Estimated by a model fitted to DFT

{"formula": "hexagonal Hf5Ge3 (10-11)/rhombohedral RbSmO2 (10-14) interface", "xc": "estimated r2SCAN+rVV10", "remark": "this method failed a lab check: work of separation", "work of separation [J m-2]": 1.42}
{"formula": "cubic Nb3Al2C (110)/cubic V3Sn (110) interface", "xc": "estimated r2SCAN+rVV10", "work of separation [J m-2]": 5.17}